Predictions of a model fitted to DFT for materials that may not exist:

Q: What does ML-r²SCAN+rVV10 give for the cubic YSe(100)/tetragonal CuInS2(110) interface (remark: this method failed a lab check)?
A: The separation work is 1.3 J/m².

Q: What does ML-r²SCAN+rVV10 give for the cubic MgAl2O4(100)/orthorhombic Si2CN4(100) interface (remark: this method failed a lab check)?
A: The separation work is 2.4 J/m².

Task: estimate the ML-r²SCAN+rVV10 result for the orthorhombic Nb2B3(010)/rhombohedral ZnPdF6(01-12) interface (remark: this method failed a lab check).
Answer: separation work 5.2 J/m²

Q: What does ML-r²SCAN+rVV10 give for the orthorhombic InGaN2(100) [wurtzite (11-20)]/tetragonal WO3(001) interface (remark: this method failed a lab check)?
A: The separation work is 0.7 J/m².